- B2 Co5 Sn1 Y2 (P6mm): ML-r2SCAN smallest principal plasma frequency 1.54 eV
- Cu1 Ga3 Sc3 Sn2 (P6̄2m): ML-r2SCAN smallest principal plasma frequency 3.42 eV
- As6 N1 Sr12 (R3m): ML-r2SCAN+rVV10 smallest principal plasma frequency 0.98 eV
- Ba1 Ni1 Zn2 (Cmcm): ML-r2SCAN smallest principal plasma frequency 2.73 eV
- Sc4AgGaAl2 (R-3m): ML-r2SCAN smallest principal plasma frequency 3.01 eV
- BaPdSnIn (C2/m): ML-r2SCAN smallest principal plasma frequency 3.03 eV
- Co2PdPtGe2 (P4mm): ML-r2SCAN smallest principal plasma frequency 2.63 eV
- B1 Nb1 Ru1 (Pbam): ML-r2SCAN smallest principal plasma frequency 1.97 eV
- Bi15 Cu8 Hf5 Sn4 (P1̄): ML-r2SCAN smallest principal plasma frequency 2.01 eV
- Sr3Cu3Zn (C2/m): ML-r2SCAN smallest principal plasma frequency 2.36 eV
- Ba6 S11 W1 Y3 (C2/m): ML-r2SCAN+rVV10 smallest principal plasma frequency 0.75 eV
- Ca6Al4Ga9Bi9 (Fmmm): ML-r2SCAN smallest principal plasma frequency 2.47 eV
- Ga2 Ni2 Sc1 (Cmmm): ML-r2SCAN smallest principal plasma frequency 3.88 eV
- Au1 In1 La1 (Pnma): ML-r2SCAN smallest principal plasma frequency 2.55 eV
- Nb1 Rh2 Zr3 (P4/mmm): ML-r2SCAN smallest principal plasma frequency 2.87 eV
- Sn1 Te2 Ti1 (R3̄m): ML-r2SCAN smallest principal plasma frequency 2.70 eV
- RhIrSb6 (C2/m): ML-r2SCAN smallest principal plasma frequency 0.62 eV
- Cu3 In1 Nb2 (P6₃/mmc): ML-r2SCAN smallest principal plasma frequency 2.91 eV
- Ga4 Ni4 Y3 (Immm): ML-r2SCAN smallest principal plasma frequency 2.87 eV
- CrGaAg4Au7 (Cmmm): ML-r2SCAN smallest principal plasma frequency 4.94 eV
- La1 Lu9 Zn2 (P4/mmm): ML-r2SCAN smallest principal plasma frequency 1.42 eV
- Zr4Sc12ZnCu12Pd3 (Pmm2): ML-r2SCAN smallest principal plasma frequency 1.68 eV
- In3 Mg1 N1 (Cmcm): ML-r2SCAN smallest principal plasma frequency 3.15 eV
- As2 Ir8 Si1 (C2/m): ML-r2SCAN smallest principal plasma frequency 2.52 eV
- Au1 Li1 Ni1 Pd1 (Pmmm): ML-r2SCAN smallest principal plasma frequency 4.40 eV
- Cr1 Fe2 Rh1 (I4/mmm): ML-r2SCAN smallest principal plasma frequency 4.67 eV
- As1 B7 Hf2 Nb6 (P321): ML-r2SCAN smallest principal plasma frequency 2.47 eV
- In2 Ta2 Zr1 (P4/mbm): ML-r2SCAN smallest principal plasma frequency 2.41 eV
- In1 Mg1 Pr1 (P6̄2m): ML-r2SCAN smallest principal plasma frequency 0.97 eV
- Hf2Ni5P3 (Cmc21): ML-r2SCAN smallest principal plasma frequency 1.22 eV
- NbSn2Bi (Pbcm): ML-r2SCAN+rVV10 smallest principal plasma frequency 2.33 eV
- Fe1 Ge2 Y6 (P6̄2m): ML-r2SCAN smallest principal plasma frequency 1.13 eV